Estimates, from a fitted model

# ML-estimated Debye temperature [K]; ML-estimated incompressibility [GPa]; ML-estimated melting point [K]; ML-estimated ΔH_f [eV/atom]
SmPt2Cd16Fe4 | 212 80 1015 -0.11
LuSbPt2 | 208 150 1939 -1.00
AgHg2Cl5 | 120 22 536 -0.74
SrO13 | 239 16 417 -0.36
LaCd3Ga2 | 245 66 1043 -0.36
YSiCo2C | 481 160 1859 -0.62
Co8As2SeO16 | 452 140 1499 -1.35
V2ErC | 374 150 2116 -0.48
KErMgTe3 | 171 24 1372 -1.37
SrPt2Pb7 | 139 58 872 -0.30
Gd12Co5Sb | 187 48 1126 -0.32
Ca4Zn2Au3 | 207 51 1058 -0.61
Nb5Si2Ga | 461 190 2381 -0.57
GdIn2Mo2Ge | 278 110 1486 -0.32
Er0.3Yb0.7 | 124 20 1138 -0.05
TaSe2Ag12Sb4S13 | 149 32 862 -0.28
Li2CdGeSe4 | 227 41 1047 -0.86
Si2BIr6 | 283 300 1860 -0.42
CaCu2Sb2 | 234 66 1190 -0.47
InAg2 | 200 78 833 -0.05
ScGePd2 | 264 140 1670 -0.92
TaCdSi | 320 140 1696 -0.22
Re3Ge6.65Ga0.35 | 430 170 1560 -0.05
Eu0.2Yb0.8Ir3B2 | 307 260 2189 -0.64
BaCuGe | 213 50 1167 -0.45